These calculated values have been blurred a little, so none is exact.

Our approximate LDA (Quantum ESPRESSO, on a learned potential's structure) estimate of the segregation energy per defect for the C-doped Ru (101̄4) GB (interstitial site 1) is about -1.98 eV.
The table lists the approximate DFT-r2SCAN free energy of segregation to grain boundaries for Mo dissolved in Ag at 850 K as about 0.1 eV.
The approximate DFT-HSE06 prediction for the transition level below conduction band (0/-1) of a carbon–oxygen defect pair (C(N)–Oᵢ) in β-Si₃N₄ (P6₃/m) is 4.31 eV.
Approximate DFT-r2SCAN | Tl dissolved in Rh at 500 K | segregation energy at the deepest site | about -1.0 eV
Result for Mg migration by the vacancy mechanism in GaP (F-43m, zinc-blende, on Ga's site, paired with a vacancy of Ga, charge -4) (remark: The guest and the vacancy have formal charges of one sign, so they may repel, and be kept together only by the definition; In r2SCAN a form with the empty site further from the guest, or the host further rearranged, lies up to 0.3 eV below the lowest compact form; The r2SCAN search in 216 sites also met a path whose top is at only about 1.8 eV), approximate DFT-HSE06 level, top of the highest hop in which the guest moves: about 1.38 eV.
